According to ML-HSE06, Ni on Si's site in Mg2Si2As3P (space group C2) (remark: further charges may be stable) has a (0/1-) acceptor level above the valence band of 0.56 eV. At the ML-HSE06 with spin–orbit coupling level, Al0.5625Ga0.4375P/In0.125Al0.875As (substrate: ZnS(110)) (remark: this method failed a lab check) shows a conduction-band edge of In0.125Al0.875As above that of Al0.5625Ga0.4375P of -0.26 eV. At the ML-r2SCAN+rVV10 level, InSb3O6(PO4)2 (space group P21/c) shows an effective hole mass of 9.1 m_e. At the ML-r2SCAN+rVV10 level, bilayer CrNiTe4 (remark: this method failed a lab check) shows a separation energy per unit area of 0.479 J m⁻². At the ML-r2SCAN level, a dilute Sb solute in Mn (space group I-43m) shows a dissolution energy from the elemental solute of -0.29 eV. According to ML-HSE06 with spin–orbit coupling, GaN/In0.0625Al0.0625Ga0.875N on Al0.5Ga0.5N(0001) (remark: this method failed a lab check) has a conduction-band edge of In0.0625Al0.0625Ga0.875N above that of GaN of -0.12 eV. According to ML-r2SCAN, Sn2TeI2 (space group R-3m) (at 300 K) has a phonon thermal conductivity of the isotopically pure crystal of 0.84 W/(m K). According to ML-r2SCAN, TaRu on SiGe(110) has an interfacial energy of 0.14 J m⁻².